Surrogate-model predictions

{"compound": "polar orthorhombic HfO2", "space_group": "Pca21", "system": "Li_i-N_i complex", "method": "ML-predicted HSE06", "stabilization energy of the pair in Li_i(+1) + N_i(+2) → Li_i–N_i(+3) [eV]": -0.11}